Estimates, from a fitted model

For each compound: ML-estimated energy of formation [eV/atom]; ML-estimated melting point [kelvin]; ML-estimated highest phonon frequency [meV]; ML-estimated Youngs modulus [GPa]; ML-estimated Debye temperature [kelvins]
Pd2Yb is -0.84 1665 25.5 109 210
WRb3NO3 is -1.78 1073 139 30.1 180
HoSb9Si6 (space group Cmcm) is -0.11 929 48.2 63 230
SnCe (space group Pnma) is -0.82 1753 19.4 76 210
CsPF6 is -3.00 469 105 15.0 170
AuI3 is -0.06 504 22.7 18.5 100
HoMn3Fe21Co3 is -0.03 1544 41.6 182 410
NiScH3O4 is -1.88 1121 379 114 540
Fe2Te3O8 is -1.30 1039 94.2 55 270
Fe5Si2 is -0.25 1587 44.4 242 530
La3Ge4Co4 (space group Immm) is -0.62 1530 33.5 125 320
H4Zr is -0.33 1079 211 126 570
RbBrF2 is -1.82 499 52.7 21.3 170
Tl(LiTe)2 is -0.74 843 37.2 24.5 150
Mg2Dy3Li2P5 is -1.27 1745 45.6 115 380
SnYb4S8 is -1.79 1635 42.7 76 260